These calculated values have been blurred a little, so none is exact.

As for the Si-for-Al or Si-for-Ga substitution at the heterointerface of Al$_{0.5}$Ga$_{0.5}$As on (001)-oriented GaAs (0.78×10¹⁴ per cm²), the interface segregation energy with respect to a bulk-like site in GaAs with approximate r2SCAN comes out at 0.04 eV.
Using approximate r2SCAN, we find that the segregation energy relative to bulk germanium for interstitial Cl at the Si$_{0.5}$Ge$_{0.5}$/Ge(001) interface (1.55×10¹⁴ per cm²) (remark: the alloy is an ordered stand-in) is about -0.1 eV.
Approximate HSE06 predicts the segregation energy relative to bulk germanium for the Ge/Si(110) heterojunction with Sb on an interfacial Ge or Si site (1.59×10¹⁴ per cm²) to be -0.03 eV.
For P in place of Ge or Si at the interface of Ge on Si(110) (1.59×10¹⁴ per cm²), the segregation energy relative to bulk germanium at the approximate HSE06 level of theory is -0.08 eV.
We consider Bi in place of N at the interface of AlN on GaN(0001) (2.85×10¹⁴ per cm²), for which the approximate r2SCAN interface segregation energy with respect to a bulk-like site in GaN is about -0.04 eV.
For the interface segregation energy with respect to a bulk-like site in GaN for the Fe-for-Al or Fe-for-Ga substitution at the heterointerface of Al$_{0.25}$Ga$_{0.75}$N on (0001)-oriented GaN (2.85×10¹⁴ per cm²), the approximate HSE06 value is about 0.01 eV.
Method: approximate HSE06; property: interface segregation energy with respect to a bulk-like site in Al$_{0.25}$Ga$_{0.75}$N; structure: C_N at the Al$_{0.25}$Ga$_{0.75}$N/GaN(0001) interface (2.85×10¹⁴ per cm²); value: about -0.37 eV.
In the case of Bi_As at the Al$_{0.5}$Ga$_{0.5}$As/GaAs(001) interface (1.56×10¹⁴ per cm²), the interface segregation energy with respect to a bulk-like site in GaAs from approximate r2SCAN is about 0.0 eV.
The predicted interface segregation energy with respect to a bulk-like site in Si$_{0.5}$Ge$_{0.5}$ for Si$_{0.5}$Ge$_{0.5}$ on (001) Si with C substitution for either Ge or Si at the interface (1.69×10¹⁴ per cm²) (remark: the alloy is an ordered stand-in), using approximate HSE06, is -0.2 eV.
In the case of Zn_Ga at the InAs/GaSb(001) interface (1.33×10¹⁴ per cm²), the interface segregation energy with respect to a bulk-like site in GaSb from approximate r2SCAN is about -0.1 eV.
We report the approximate r2SCAN interface segregation energy with respect to a bulk-like site in InP for the Sn-for-Al or Sn-for-In substitution at the heterointerface of In$_{0.5}$Al$_{0.5}$As on (001)-oriented InP (0.72×10¹⁴ per cm²) as about -0.1 eV.
Checked the approximate r2SCAN interface segregation energy with respect to a bulk-like site in In$_{0.5}$Ga$_{0.5}$P for the Al-for-Ga or Al-for-In substitution at the heterointerface of In$_{0.5}$Ga$_{0.5}$P on (001)-oriented GaAs (0.78×10¹⁴ per cm²) and got about 0.07 eV.
Our approximate r2SCAN estimate of the segregation energy relative to bulk silicon for the Ge/Si(110) heterojunction with Ga on an interfacial Ge or Si site (0.8×10¹⁴ per cm²) is about -0.38 eV.
Approximate r2SCAN predicts the segregation energy relative to bulk germanium for Na in an interfacial interstitial site of the Ge-on-Si$_{0.25}$Ge$_{0.75}$(001) heterostructure (1.59×10¹⁴ per cm²) (remark: the alloy is an ordered stand-in) to be -0.06 eV.
For the interface segregation energy with respect to a bulk-like site in In$_{0.25}$Ga$_{0.75}$As of Sc in place of Ga or In at the interface of In0.25Ga0.75As on GaAs(001) (1.56×10¹⁴ per cm²), approximate r2SCAN yields 0.12 eV.
With exchange and correlation described by approximate r2SCAN, the segregation energy relative to bulk germanium for the Si$_{0.5}$Ge$_{0.5}$/Ge(001) heterojunction with an interfacial Ge or Si atom replaced by Bi (0.78×10¹⁴ per cm²) (remark: the alloy is an ordered stand-in) is about 0.00 eV.
Question: For the Se-for-As or Se-for-P substitution at the heterointerface of In$_{0.5}$Ga$_{0.5}$P on (001)-oriented GaAs (1.56×10¹⁴ per cm²), what is the interface segregation energy with respect to a bulk-like site in GaAs in approximate HSE06? Answer: about -0.1 eV.
